Rough figures, taken from calculations and perturbed at random

hafnium oxide (Pca2₁, #29), nearest-neighbor Sr_Hf–Sr_Hf pair by approximate HSE06 → binding energy of the complex (isolated defects minus complex) for Sr_Hf⁻¹ + Sr_Hf⁰ -> (Sr_Hf-Sr_Hf)⁻¹ 0.91 eV
zinc telluride (F4̄3m, #216), B hopping between interstitial positions, zinc-blende, -1 charge state by approximate r2SCAN → 3D migration barrier 0.9 eV
aluminum nitride (P6₃mc, #186), K hopping between interstitial positions, wurtzite, +1 charge state by approximate HSE06 (remark: r2SCAN's barrier changed by +0.34 eV from the smaller supercell to the larger, so it may not be converged in the cell's size) → energy barrier for migration within the (0 0 1) plane 0.73 eV
hafnium silicate (I4₁/amd, #141), nearest-neighbor Hᵢ–V_Si pair by approximate HSE06 (remark: v_Si(-4) may not be converged; v_Si can rearrange into a lower defect) → binding energy of the complex (isolated defects minus complex) for Fermi level at the conduction band minimum -1.08 eV